ML estimates for materials that may not exist (not calculations):

## Ir$_{2}$Ni$_{7}$ (P6$_{3}$/mmc)
ML-r²SCAN results
predicted E$_{g}$: 0.00 eV

## Al2Ge2S5(SH)4 (P1)
ML-r2SCAN+rVV10 results
effective hole mass: 2.09 m_e

## Pm$\bar{3}$m BaZrO$_{3}$(110) on top of P$\bar{3}$m1 Nd$_{2}$O$_{2}$Se(0001)
ML-r2SCAN+rVV10 with HSE06 band edges results
remark: 4f levels left out
valence band discontinuity ΔE$_{v}$ (positive if higher in BaZrO$_{3}$): -2.13 eV

## Ga$_{0.4375}$Al$_{0.5625}$N/In$_{0.0625}$Al$_{0.8125}$Ga$_{0.125}$N, pseudomorphic on GaN(0001)
ML-HSE06 with spin–orbit coupling results
remark: this method failed a lab check
valence band discontinuity ΔE$_{v}$ (positive if higher in Al$_{0.5625}$Ga$_{0.4375}$N): 0.12 eV

## FrGaS$_{2}$ (C2/c)
ML-r²SCAN results
optical dielectric constant calculated with r2SCAN: 3.78

## Mn10Be3Zn2S20 (Cmcm), neutral Be vacancy, Be-rich
ML-r²SCAN results
E$_{form}$: 2.98 eV

## amorphous Ga$_{0.68}$S$_{0.18}$Te$_{0.14}$
ML-r2SCAN+rVV10 results
remark: a learned potential made the glass
formation energy E$_{f}$: -0.19 eV/atom

## Al2Zn2Ga2SiGeAs8 (I4)
ML-r²SCAN results
conduction-band effective mass: 0.201 m_e

## Zr$_{5}$Pb$_{3}$Sb (P6$_{3}$/mcm), (10$\bar{1}$0) face
ML-r²SCAN results
workfunction: 4.26 eV

## Ta4Al2Hg3O14 (Cm)
ML-HSE06 results
electronic contribution to the dielectric constant: 4.97

## amorphous Hf$_{0.77}$Sc$_{0.23}$O$_{x}$
ML-r2SCAN+rVV10 results
remark: a learned potential made the glass
material density: 8.41 g/cm3

## Ga3InP4 (I-42m), interstitial Ga
ML-HSE06 results
remark: further charges may be stable
(+/0) charge transition level above the VBM: 2.13 eV

## Pa$_{2}$Fe$_{3}$Co (R$\bar{3}$m)
ML-r²SCAN results
shear modulus G: 43.7 GPa

## Si$_{0.25}$Ge$_{0.71875}$Sn$_{0.03125}$/Si$_{0.0625}$Ge$_{0.84375}$Sn$_{0.09375}$, pseudomorphic on Ge(001)
ML-HSE06 with spin–orbit coupling results
remark: this method failed a lab check
conduction band discontinuity ΔE$_{c}$ (positive if higher in Si$_{0.0625}$Ge$_{0.84375}$Sn$_{0.09375}$): 0.01 eV

## amorphous Ge8Ga10Te82
ML-HSE06 results
remark: a learned potential made the glass
predicted E$_{g}$ excluding tail states: 1.22 eV

## Sc$_{5}$Zn$_{3}$ (C2/m), (113) face
ML-r²SCAN results
workfunction: 3.67 eV